## Na7VN4 in P42/nmc
ML-r2SCAN results
hole mass: 5.3 m_e

## FrKTe in Pnma
ML-r2SCANh results
static dielectric constant: 8.0

## DyYO2S in P3m1, interstitial H
ML-r2SCAN with HSE06 band edges results
remark: further charges may be stable; 4f levels left out
transition level above valence band (+1/0): 2.45 eV

## tetragonal BaY₂PtSe₅ in P4/mbm, #127, point defect Y_{Pt}, in the growth that favours it most
ML-r2SCAN with HSE06 band edges results
remark: further charges may be stable
formation energy with Fermi level in mid gap: 2.20 eV